compound & symmetry & functional & remark & result \\
\hline
monoclinic praseodymium zirconium chloride (PrZrCl₇) & Pc, No. 7 & ML-r2SCAN+rVV10 & 4f levels left out & estimated E_g^dir 3.80 eV \\
tetragonal Sc₄VCu₅ intermetallic & P4/mmm, No. 123 & ML-r²SCAN & - & lowest plasmon energy ħω_pl 13.2 eV \\
Lu12Ir2Pt5 & C2/m & ML-r²SCAN & - & worst-axis resistivity scaling figure of merit ρ_0 × λ 40.4 ×10⁻¹⁶ Ω m² \\
tetragonal MgCuFe₄ intermetallic & I4/mcm, No. 140 & ML-r²SCAN & - & elastic constant C12 92 GPa \\
cubic Ca₃Rh₄Sn₄ intermetallic & I-43m, No. 217 & ML-r²SCAN & - & real part ε_1 of the complex permittivity for 633 nm light 0.3 \\
rhombohedral Y₄PdCo₂Al intermetallic & R-3m, No. 166 & ML-r²SCAN & - & volumetric mass density 5.96 g cm⁻³ \\
trigonal RhSeBr & P3m1, No. 156 & ML-r2SCAN+rVV10 & - & m* of holes parallel to the (001) plane 1.56 m_e \\
CaSbAsO6 & P312 & ML-r2SCAN shifted to the HSE06 gap & - & index of refraction at 589 nm for light polarized perpendicular to the c-axis 1.85 \\
I4/mcm TlInSe2(211) on Fm-3m PbTe(100) & - & ML-r2SCAN+rVV10 & - & interfacial dipole 0.15 eV \\
cubic ZrTe₄O₂ & Fm-3m, No. 225 & ML-r2SCAN+rVV10 & - & volumetric mass density 6.21 g cm⁻³ \\
LaScNa2O2Te2 & P4mm & ML-r²SCAN & - & m*_DOS (electrons) 3.8 m_e \\
monoclinic potassium lithium uranium telluride (K₂Li₂UTe₄) & C2/m, No. 12 & ML-r2SCAN+rVV10 shifted to the HSE06 gap & - & estimated absorption onset relative to the band gap 0.292 eV \\